At the ML-r²SCAN level, Y4AlGa3N8 in Fddd shows an electronic dielectric permittivity εel (r2SCAN meta-GGA) of 6.83. At the ML-r²SCAN and HSE06 level, Li2SrHfF8 in No. 82 shows a high-frequency dielectric constant of 2.14. According to ML-HSE, Zn2AlSbO6 in I41/amd has a high-frequency dielectric constant of 3.61. According to ML-HSE, LiPS2 in No. 15 has a high-frequency dielectric constant of 5.56. According to ML-HSE, Sc7Zr4O19 in No. 2 has a high-frequency dielectric constant of 4.59. At the ML-HSE level, GaHo(PO4)2 in No. 147 shows a high-frequency dielectric constant of 2.82. At the ML-r²SCAN level, LiMg2Ga4Si2P11 in No. 26 shows a high-frequency dielectric constant of 9.2. At the ML-HSE level, AcGe3O6 in No. 193 shows a high-frequency dielectric constant of 3.57. At the ML-HSE level, Lu2O2Se in No. 164 shows a high-frequency dielectric constant of 5.05. According to ML-r²SCAN+U and HSE06, Sb2AlCrO6 in No. 146 has a high-frequency dielectric constant of 4.64. According to ML-r²SCAN, KGa2I6F in Pa-3 has an electronic dielectric permittivity εel (r2SCAN meta-GGA) of 3.46. At the ML-r²SCAN and r²SCAN+rVV10 level, NaRhSeS in R3m shows a high-frequency dielectric constant of 10.5. According to ML-PBE0, Cd2As2O7 in C2/m has a high-frequency dielectric constant of 3.18. According to ML-r²SCAN, CuAg2AsO4 in P1 has an electronic dielectric permittivity εel (r2SCAN meta-GGA) of 6.52. At the ML-r²SCAN level, Ca2Y2Mg6BeAs3P5 in No. 12 shows a high-frequency dielectric constant of 8.7. At the ML-r²SCAN level, BaSrLaAlO5 in P-1 shows an electronic dielectric permittivity εel (r2SCAN meta-GGA) of 3.75. According to ML-r²SCAN, Na6Al2Sn6As2Se15 in Pmn21 has an electronic dielectric permittivity εel (r2SCAN meta-GGA) of 6.74. According to ML-r²SCAN, BaAl2HfO6 in No. 2 has a high-frequency dielectric constant of 3.14. At the ML-r²SCANh level, HgBe2Te3 in No. 9 shows a high-frequency dielectric constant of 8.01. At the ML-HSE level, FrEuCl3 in No. 221 shows a high-frequency dielectric constant of 2.72. According to ML-r²SCAN, Zn2SbN3 in C2/c has an electronic dielectric permittivity εel (r2SCAN meta-GGA) of 7.69. According to ML-HSE, ordered Na2Cd0.5Zn0.5Si2O6 in No. 5 has a high-frequency dielectric constant of 2.55. At the ML-HSE level, NaLiMn2Si4O12 in C2/m shows a high-frequency dielectric constant of 2.95. At the ML-HSE06, on the structure from r²SCAN level, Y3DyO6 in No. 148 shows a high-frequency dielectric constant of 3.52. At the ML-r²SCAN+U and HSE06 level, LaFeC2O7 in No. 14 shows a high-frequency dielectric constant of 3.42. According to ML-r²SCAN, Li5AlH2F6 in P4332 has a high-frequency dielectric constant of 2.11. At the ML-r²SCAN level, V2W2O11 in No. 2 shows a high-frequency dielectric constant of 5.79. At the ML-r²SCAN level, Ga2AlAsSe3 in P1 shows an electronic dielectric permittivity εel (r2SCAN meta-GGA) of 7.41. At the ML-HSE level, CsHgHF6 in No. 8 shows a high-frequency dielectric constant of 2.58. According to ML-HSE, BiGa2AlSe6 in No. 15 has a high-frequency dielectric constant of 6.67. At the ML-r²SCAN level, YbZrS3 in No. 148 shows an electronic dielectric permittivity εel (r2SCAN meta-GGA) of 14.9. According to ML-r²SCAN+U and HSE06, SrMg2NiF8 in Cmmm has a high-frequency dielectric constant of 2.02.